Estimated by a model fitted to DFT

compound; method; work of separation [J/m²]
monoclinic MoO2(010) on a Sc2C(10-10) substrate; ML-r2SCAN+rVV10; 2.64
HfGe2(010) on an YbSi2(10-11) substrate; ML-r2SCAN+rVV10; 1.99
Ru2Si(001) on an YGe3(001) substrate; ML-r2SCAN+rVV10; 3.12
Bi3Se4(0001) on a PtSi(100) substrate; ML-r2SCAN+rVV10; 1.03